Estimated by a model fitted to DFT

{"formula": "P6₃/mmc Hf₂S(101̄0)/P6₃/mmc WSe₂(0001)", "xc": "ML-estimated r2SCAN+rVV10", "remark": "this method failed a lab check: work of separation", "work of separation [J/m²]": 0.31}
{"formula": "Pm3̄m CoAl(100)/I4/mmm CaO₂(001)", "xc": "ML-estimated r2SCAN+rVV10", "remark": "this method failed a lab check: work of separation", "work of separation [J/m²]": 6.57}
{"formula": "P42/mnm GeO2(110) on Fd-3m Ge(110)", "xc": "ML-estimated r2SCAN+rVV10", "work of separation [J/m²]": 1.31}
{"formula": "Fm-3m CaF2(110) on Pnma CaTiO3(100)", "xc": "ML-estimated r2SCAN+rVV10", "work of separation [J/m²]": 0.98}